Estimates for ideal, clean interfaces

With ML-r2SCAN+rVV10, we obtain for VTc(110) with a TaMoN(001) overlayer an interfacial work of separation of 3.11 J m⁻².
Calculations on Co2MnGa(110) with a Ti3Se4(10-10) overlayer with ML-r2SCAN+rVV10 yield an interfacial work of separation of 1.88 J m⁻².
With ML-r2SCAN+rVV10, we obtain for Zn(0001)/YB-terminated YB2(11−21) (aluminium diboride structure) (remark: this method has passed no lab check, and failed one on pairs that react) an interfacial work of separation of 1.81 J m⁻².
With ML-r2SCAN+rVV10, we obtain for Ni3S2(21-31) with a V2C(110) overlayer an interfacial work of separation of 4.13 J m⁻².
With ML-r2SCAN+rVV10, we obtain for CuNbO3(021) with a hexagonal NbN(10-10) overlayer (remark: this method failed a lab check: work of separation) an interfacial work of separation of 1.15 J m⁻².
With ML-r2SCAN+rVV10, we obtain for orthorhombic SrZrO3(001) with a Sc2Te3(001) overlayer an interfacial work of separation of 1.42 J m⁻².
With ML-r2SCAN+rVV10, we obtain for Ba2ZnSb2(010) with a Nb3Si(100) overlayer (remark: this method failed a lab check: work of separation) an interfacial work of separation of 1.47 J m⁻².
Calculations on P63/mmc Hf3Al3C5(0001) on P-6m2 NbN(10-10) with ML-r2SCAN+rVV10 yield an interfacial work of separation of 3.46 J m⁻².
Calculations on LiF(100) with an AgCl(100) overlayer with ML-r2SCAN+rVV10 yield an interfacial work of separation of 0.33 J m⁻².
Calculations on Ba3Nb2O8(0001) with a Ti3InN(111) overlayer with ML-r2SCAN+rVV10 (remark: this method failed a lab check: work of separation) yield an interfacial work of separation of 1.06 J m⁻².
With ML-r2SCAN+rVV10, we obtain for LaH2(111) with a TiSi2(021) (Cmcm) overlayer an interfacial work of separation of 2.1 J m⁻².
With ML-r2SCAN+rVV10, we obtain for Bi2GeO5(110) with a Bi2TeO6(110) overlayer an interfacial work of separation of 1.98 J m⁻².
Calculations on Ni2Si(001) with a TiSb2(112) overlayer with ML-r2SCAN+rVV10 yield an interfacial work of separation of 2.36 J m⁻².
With ML-r2SCAN+rVV10, we obtain for CuAu(101) on ReB2(11−20) (rhenium diboride structure) (remark: this method has passed no lab check, and failed one on pairs that react) an interfacial work of separation of 3.34 J m⁻².
Calculations on Fm-3m Ir2P(111) on R-3m KLaTe2(10-14) with ML-r2SCAN+rVV10 (remark: this method failed a lab check: work of separation) yield an interfacial work of separation of 1.34 J m⁻².
With ML-r2SCAN+rVV10, we obtain for MoP(0001) with a LaBi(100) overlayer an interfacial work of separation of 2.44 J m⁻².
Calculations on ScTe(10-13) with a CoAl(100) overlayer with ML-r2SCAN+rVV10 yield an interfacial work of separation of 3.94 J m⁻².
Calculations on NaI(110) with a HfSiO4(101) overlayer with ML-r2SCAN+rVV10 yield an interfacial work of separation of 0.99 J m⁻².
Calculations on LaNi2(100) with a NbTe2(10-1) overlayer with ML-r2SCAN+rVV10 yield an interfacial work of separation of 1.82 J m⁻².
With ML-r2SCAN+rVV10, we obtain for ScAs(100) with a Pd(100) overlayer an interfacial work of separation of 3.26 J m⁻².
With ML-r2SCAN+rVV10, we obtain for MgSiAs2(101) with a Na(110) overlayer (remark: this method failed a lab check: work of separation) an interfacial work of separation of 1.13 J m⁻².
With ML-r2SCAN+rVV10, we obtain for SrAl4O7(110) with a LuMg(100) overlayer (remark: this method failed a lab check: work of separation) an interfacial work of separation of 2.47 J m⁻².
Calculations on Ag(100) with a fcc Co(100) overlayer with ML-r2SCAN+rVV10 yield an interfacial work of separation of 2.76 J m⁻².
With ML-r2SCAN+rVV10, we obtain for SrBi2O4(100) with a K3Sb(10-10) overlayer an interfacial work of separation of 0.2 J m⁻².
Calculations on SrAgP(10-14) with a cubic C(111) overlayer with ML-r2SCAN+rVV10 yield an interfacial work of separation of 1.71 J m⁻².
Calculations on Rh(111) on CaTiO3(001) (orthorhombic perovskite structure) with ML-r2SCAN+rVV10 (remark: this method failed a lab check: a work of adhesion's change between two substrates) yield an interfacial work of separation of 1.29 J m⁻².
Calculations on PtAl(111) with a TaN(11-20) (P-6m2) overlayer with ML-r2SCAN+rVV10 yield an interfacial work of separation of 3.49 J m⁻².
Calculations on CuScO2(10-10) with a MoP(10-10) overlayer with ML-r2SCAN+rVV10 (remark: this method failed a lab check: work of separation) yield an interfacial work of separation of 0.75 J m⁻².
Calculations on Mo3Te4(10-11) with a Nb2C(100) overlayer with ML-r2SCAN+rVV10 yield an interfacial work of separation of 2.32 J m⁻².
With ML-r2SCAN+rVV10, we obtain for YbSi2(10-11) with a TaAs(103) overlayer an interfacial work of separation of 1.49 J m⁻².
With ML-r2SCAN+rVV10, we obtain for R-3m PtCoO2(0001) on Fm-3m Co2MnGa(110) an interfacial work of separation of 5.66 J m⁻².
Calculations on Li3As(10-10) with a SrZn2As2(10-11) overlayer with ML-r2SCAN+rVV10 yield an interfacial work of separation of 0.67 J m⁻².